Formula, Symmetry, Method, Result
In2ZrSi2, P4/mbm, ML-r²SCAN, reflectance (550 nm) 58 %
trigonal Hf2VAuN (hafnium vanadium gold nitride), P3m1, ML-r²SCAN, elastic constant (C12) 107 GPa